Surrogate-model predictions

Crystal  Symmetry  System  Functional  Remark  Result
hexagonal GeO2  -  Al_Ge-Sc_Ge complex  estimated HSE06  shallow levels aren't counted  ε(+1/0) measured down from the conduction band edge 4.31 eV
C  Fd-3m  Mn_C substitutional defect and the Fe interstitial side by side  ML-HSE06  shallow levels aren't counted  transition level below conduction band (+1/0) 2.11 eV
B4 ZnO  -  single Sr atom replacing Zn with Nb at a site normally held by Zn as its nearest neighbour  surrogate HSE06  shallow levels aren't counted  energy of the +3/+2 transition below the conduction band bottom 0.98 eV
bulk hexagonal BN  -  substitutional Ga on the B site immediately neighbouring Lu substituting for B  ML-predicted HSE06  shallow levels aren't counted  transition level below conduction band (+1/0) 4.32 eV
wurtzite GaN  P63mc  extra N atom between lattice sites and one Be atom in an interstitial position side by side  estimated HSE06  shallow levels aren't counted  charge transition level (+2/+1) below the conduction band minimum 2.25 eV
In0.5Ga0.5As, with In and Ga in alternate (001) planes (the real alloy is mostly random)  -  complex of a vacant gallium site and a copper atom at an interstitial site  surrogate HSE06  shallow levels aren't counted  -1/-2 transition level relative to the CBM (downward) 0.43 eV
alpha-SnO  P4/nmm  one Cl atom in place of a host O atom and a single O vacancy on neighbouring sites  ML-HSE06  shallow levels aren't counted  E_C − ε(+3/+1) 0.52 eV
baddeleyite-type HfO2  -  one Co atom in an interstitial position paired with Y substituting for Hf at nearest-neighbour distance  estimated HSE06  shallow levels aren't counted  transition level below conduction band (+2/+1) 4.12 eV
alpha-Al2O3  R-3c  Sb_Al-Sn_Al complex  estimated HSE06  shallow levels aren't counted  -1/-3 thermodynamic level below the CBM 0.88 eV
monoclinic ZrO2  P21/c  nearest-neighbor pair of tellurium replacing an oxygen atom and gallium at a zirconium site  ML-predicted HSE06  shallow levels aren't counted  transition level below conduction band (+1/-1) 2.99 eV
zinc-blende InP  F-43m  N on the P sublattice paired with As occupying one In site at nearest-neighbour distance  ML-predicted HSE06  shallow levels aren't counted  distance of the +1/0 level below the conduction band 0.78 eV
fluorite CaF2  -  Cr atom at an interstitial site beside a Mo_Ca substitution  estimated HSE06  shallow levels aren't counted  transition level below conduction band (+3/+2) 5.82 eV
germanium  -  Te on Ge's site next to W on Ge's site  ML-predicted HSE06  shallow levels aren't counted  E_C − ε(+2/+1) 0.15 eV
molybdenite (MoS2)  P63/mmc  fluorine replacing a sulfur atom paired with silicon substituting for molybdenum  ML-HSE06  shallow levels aren't counted  energy of the -1/-2 transition below the conduction band bottom 0.02 eV
rhombohedral LaAlO3  R-3c  nearest-neighbor pair of W on the Al site and Ga substituting for O  ML-HSE06  shallow levels aren't counted  depth of the 0/-1 level below the CBM 1.15 eV
β-Ga2O3  -  La_Ga substitutional defect and F at an interstitial site on neighbouring sites  ML-HSE06  shallow levels aren't counted  0/-1 transition level relative to the CBM (downward) 2.85 eV
β-Si3N4  -  nearest-neighbor pair of a vacant silicon site and beryllium replacing a silicon atom  surrogate HSE06  shallow levels aren't counted  E_C − ε(+1/0) 5.51 eV
crystalline InGaZnO4, with Ga and Zn ordered in rows  -  single Ba atom replacing Zn next to an interstitial O atom  ML-predicted HSE06  shallow levels aren't counted  energy of the +1/0 transition below the conduction band bottom 2.12 eV
cubic GaAs  -  1NN complex of a vacancy on the Ga sublattice with the Fe_i defect  ML-estimated HSE06  shallow levels aren't counted  CBM-referenced depth of ε(-1/-2) 0.75 eV
zircon, ZrSiO4  -  Re on Si's site next to a vacancy of Si  ML-predicted HSE06  shallow levels aren't counted  -3/-4 level below the conduction band minimum 1.07 eV
hafnon, HfSiO4  -  single Mg atom replacing Hf immediately neighbouring W occupying one Si site  ML-predicted HSE06  shallow levels aren't counted  transition level below conduction band (-1/-2) 2.33 eV
Hf0.5Zr0.5O2 in hafnia's polar orthorhombic form, with Hf and Zr in alternate (001) planes  -  Ta on Hf's site next to Ti on Hf's site  ML-HSE06  shallow levels aren't counted  distance of the -1/-2 level below the conduction band 0.46 eV
anatase TiO2  I41/amd  Lu on the Ti sublattice next to one Ca atom in place of a host Ti atom  ML-predicted HSE06  shallow levels aren't counted  depth of the -1/-3 level below the CBM 2.25 eV
4H-SiC  -  Mn interstitial beside Mn replacing a Si atom  ML-predicted HSE06  shallow levels aren't counted  transition level below conduction band (0/-1) 0.44 eV